Machine-learning estimates, not calculations

According to ML-predicted r2SCAN+rVV10, a film of tantalum(110) on rock salt-type tantalum carbide (110) (remark: this method has passed no lab check, and failed one on pairs that react) has a work of separation of 5.34 J/m².

At the ML-predicted r2SCAN+rVV10 level, Pm-3m TbHg(100) on Cmcm FeAl6(111) shows a work of separation of 2.69 J/m².

According to ML-predicted r2SCAN+rVV10, a film of tetragonal NaMgAs(101) on tetragonal bismuth oxychloride (001) has a work of separation of 0.38 J/m².

At the ML-predicted r2SCAN+rVV10 level, a film of bcc sodium(110) on α-MoGe2(001) shows a work of separation of 1.56 J/m².

At the ML-predicted r2SCAN+rVV10 level, a film of cubic xenon(111) on cubic gallium phosphide (111)B shows a work of separation of 0.18 J/m².

According to ML-predicted r2SCAN+rVV10, a film of cubic Laves phase YPt2(100) on tantalum nitride (10-11) (P-6m2) has a work of separation of 3.57 J/m².

At the ML-predicted r2SCAN+rVV10 level, a film of β-Mo2N(001) on β′-NbRu(101) shows a work of separation of 4.47 J/m².

At the ML-predicted r2SCAN+rVV10 level, a film of α-Th(100) on tetragonal AlGaAs2(100) [zincblende (110)] (remark: this method failed a lab check: work of separation) shows a work of separation of 2 J/m².

According to ML-predicted r2SCAN+rVV10, a film of tetragonal MnIr(110) on α-B6O(01-12) (remark: this method failed a lab check: work of separation) has a work of separation of 3.63 J/m².

At the ML-predicted r2SCAN+rVV10 level, Tl(0001) on B-ended MgB2(0001) (aluminium diboride structure) (remark: this method has passed no lab check, and failed one on pairs that react) shows a work of separation of 1.94 J/m².

According to ML-predicted r2SCAN+rVV10, a film of cubic MgPd(110) on rhombohedral yttrium oxyfluoride (0001) (remark: this method failed a lab check: work of separation) has a work of separation of 0.6 J/m².

At the ML-predicted r2SCAN+rVV10 level, a film of zirconium(0001) on Ti-terminated 211 MAX-type titanium tin carbide (0001) (remark: this method has passed no lab check, and failed one on pairs that react) shows a work of separation of 3.92 J/m².

At the ML-predicted r2SCAN+rVV10 level, a film of tetragonal Hf2Ge(112) on cubic SiC2N4(111) (remark: this method failed a lab check: work of separation) shows a work of separation of 1.83 J/m².

At the ML-predicted r2SCAN+rVV10 level, I4/mcm W5Si3(110) on P-6m2 LiPd(0001) shows a work of separation of 3.71 J/m².

According to ML-predicted r2SCAN+rVV10, a film of fcc platinum(111) on tetragonal HfSiS(001) has a work of separation of 1.89 J/m².

At the ML-predicted r2SCAN+rVV10 level, a film of cubic niobium carbide (100) on cubic germanium(110) (remark: this method failed a lab check: work of separation) shows a work of separation of 1.3 J/m².

At the ML-predicted r2SCAN+rVV10 level, a film of nickel(001) on MnP-type palladium monosilicide (011) (remark: this method has passed no lab check, and failed one on pairs that react) shows a work of separation of 3.74 J/m².

At the ML-predicted r2SCAN+rVV10 level, Al(111) on TiN(001) (rock salt structure) (remark: this method has passed no lab check, and failed one on pairs that react) shows a work of separation of 1.32 J/m².

According to ML-predicted r2SCAN+rVV10, Fm-3m Co2MnSi(110) on Fm-3m Co2FeAl(111) has a work of separation of 4.32 J/m².

At the ML-predicted r2SCAN+rVV10 level, a film of MAX-phase Ti2GaN(0001) on β-W(110) shows a work of separation of 5.29 J/m².

At the ML-predicted r2SCAN+rVV10 level, P-62m Pd2Si(11-21) on P63/mmc WS2(0001) (remark: this method failed a lab check: work of separation) shows a work of separation of 0.58 J/m².

At the ML-predicted r2SCAN+rVV10 level, a film of hexagonal dysprosium(10-10) on tetragonal niobium arsenide (001) shows a work of separation of 3.47 J/m².

According to ML-predicted r2SCAN+rVV10, a film of orthorhombic BaAg2(011) on hexagonal technetium(10-10) has a work of separation of 2.32 J/m².

At the ML-predicted r2SCAN+rVV10 level, Pbam Y4C5(010) on R-3m KSmS2(10-14) (remark: this method failed a lab check: work of separation) shows a work of separation of 1.03 J/m².